Neural-network predictions for known or invented materials

We ran ML-r²SCAN+rVV10 with HSE06 band edges on As(Se) in gallium(II) selenide (GaSe) (space group P63/mmc) (remark: further charges may be stable) and found that its (0/-) thermodynamic transition level above the valence band edge is 0.12 eV.